| crystal | symmetry | case | functional | remark | energy of defect formation with the Fermi level at the gap centre [eV] |
|---|---|---|---|---|---|
| SbPSe₂S | P4/nmm | Se interstitial (Seᵢ), in the growth limit that most favours this defect | ML-r2SCAN+rVV10 with HSE06 band edges | further charges may be stable | 1.1 |
| ErCuS₂ | Pnma | Mg-on-Er substitution (MgEr), in the growth limit that most favours this defect | ML-r2SCAN with HSE06 band edges | further charges may be stable | -0.1 |